Neural-network predictions for materials that may not exist (not first-principles results):

| compound | symmetry | system | functional | remark | result |
|---|---|---|---|---|---|
| amorphous Zr$_{48}$Si$_{52}$ (at.%) | - | - | ML-r2SCAN | a learned potential made the glass; the modulus is about 15% above a fully relaxed glass's | Young's modulus 143 GPa |
| Ni$_{2}$MnMg$_{3}$ | F$\bar{4}$3m | - | ML-r2SCAN | - | bulk modulus 78 GPa |
| In0.1875Ga0.8125P/Si0.3125Ge0.6875 on GaAs(001) | - | - | ML-HSE06 + SOC | this method failed a lab check | hole barrier from the first layer into the second -0.65 eV |
| CoNi$_{2}$Ge | I4/mmm | (10$\bar{1}$) slab | ML-r2SCAN | - | work function 4.56 eV |
| Sc2Al2ZnTe9 | Fd-3m | - | ML-r2SCAN, quasi-harmonic to first order | - | mean linear thermal expansion at 300 K by r2SCAN 11.7 10⁻⁶/K |
| Ru$_{5}$Hf$_{4}$Mg | P4/mmm | - | ML-r2SCAN | - | bulk modulus 187 GPa |
| AlGaAs$_{2}$ | R3m | Si dopant on an Al site | ML-DD-RSH-CAM | further charges may be stable | transition level above valence band (+1/0) 1.91 eV |
| CuHg$_{5}$O$_{6}$ | C2/m | - | ML-r2SCAN | without LO-TO splitting | highest zone-center phonon frequency 600 cm-1 |
| MgPdCo | Pnma | - | ML-r2SCAN | - | phonon-limited resistivity at 300 K 10.2 μΩ cm |
| WMo$_{3}$In | Cm | - | ML-r2SCAN | - | shear modulus 96 GPa |
| InP(110) covered by TaIr | - | - | ML-r2SCAN | - | interface energy 0.96 J/m² |
| Pt solute in Rh at 400 K | - | - | ML-r2SCAN | - | free energy of segregation to grain boundaries -0.23 eV |
| amorphous (SiO$_{2}$)$_{0.846}$(La$_{2}$O$_{3}$)$_{0.099}$(SrO)$_{0.055}$ | - | - | ML-HSE06 | a learned potential made the glass | predicted gap with tail states 5.76 eV |
| Ir$_{12}$Sc | I4/mmm | Sc–Ir antisite pair, charge: 0 | ML-r2SCAN | - | energy to exchange two nearby atoms 1.50 eV |
| Sc6RhIn3 | P21/m | - | ML-r2SCAN | - | plasma frequency 1.61 eV |
| GaN–a-Ga$_{0.7}$Be$_{0.3}$O$_{1.29}$N$_{0.14}$ interface | - | - | ML-r2SCAN with hybrid band edges | a learned potential made the glass; this method failed a lab check | electron barrier 0.87 eV |
| In$_{2}$La$_{2}$Cs | I4/mmm | - | ML-r2SCAN | - | plasma energy in r2SCAN 2.21 eV |
| β-Ga$_{2}$O$_{3}$(100) covered by Ti$_{2}$Cu$_{3}$ | - | - | ML-r2SCAN with HSE06 band edges | this method failed a lab check | electron barrier 0.13 eV |
| Al$_{0.875}$Ga$_{0.125}$P$_{0.75}$Sb$_{0.25}$–Al$_{x}$Ga$_{1-x}$As (x = 0.25) heterointerface on a (001) GaAs substrate | - | - | ML-HSE06 + SOC | this method failed a lab check | electron barrier from the first layer into the second 0.27 eV |
| Fe$_{2}$BaS$_{4}$ | Fddd | La dopant on a Ba site | ML-r2SCAN with HSE06 band edges | further charges may be stable | transition level above valence band (+1/0) 2.08 eV |
| ZrYLiON$_{2}$ | R3m | Y–Zr antisite pair, charge: 0 | ML-r2SCAN | - | energy to exchange two nearby atoms 0.15 eV |
| In$_{0.6875}$Al$_{0.3125}$As$_{0.3125}$P$_{0.6875}$–In$_{0.125}$Al$_{0.625}$Ga$_{0.25}$As$_{0.375}$Sb$_{0.625}$ heterointerface on a (001) InP substrate | - | - | ML-HSE06 + SOC | this method failed a lab check | electron barrier from the first layer into the second 0.48 eV |
| NiCo$_{4}$Cr | P4/mmm | (113) slab | ML-r2SCAN | - | surface energy 2.48 J/m2 |
| amorphous Si$_{35}$As$_{16}$S$_{49}$ (at.%) | - | - | ML-HSE06 | a learned potential made the glass | predicted gap without tail states 2.95 eV |
| AlGa2Cu7 | P3m1 | - | ML-r2SCAN | - | phonon-limited resistivity at 300 K 7.4 μΩ cm |
| Zn$_{3}$Al$_{4}$MgN$_{4}$O$_{4}$ | P2$_{1}$/c | - | ML-r2SCAN | - | electronic permittivity 3.94 |
| TcDyB$_{2}$ | Pnma | - | ML-r2SCAN+rVV10 | - | bulk modulus 191 GPa |
| tetragonal TaO$_{2}$(101) grown on cubic PbS(100), coincidence cell 2 | - | - | ML-r2SCAN+rVV10 | this method failed a lab check | work of separation 1.05 J/m² |
| HgMg$_{2}$Te$_{3}$ | Cc | Hg-on-Te antisite defect | ML-DD-RSH-CAM | further charges may be stable | transition level above valence band (0/-1) 2.14 eV |
| hexagonal SrAgP(0001) on top of cubic GaSb(110) | - | - | ML-r2SCAN+rVV10 with HSE06 band edges | - | valence offset (film less substrate) 0.34 eV |
| AcCu2PSe5 | P42/mnm | P on Se's site | ML-r2SCAN+rVV10 with HSE06 band edges | further charges may be stable | transition level above valence band (0/-1) 0.71 eV |
| amorphous Al$_{0.87}$Ti$_{0.13}$O$_{1.08}$N$_{0.32}$ | - | - | ML-r2SCAN | a learned potential made the glass | formation energy -2.63 eV/atom |